ML-DFT (r2SCAN) gives the (101) surface of orthorhombic Y2Al3 (#71) an electron work function of 3.52 eV.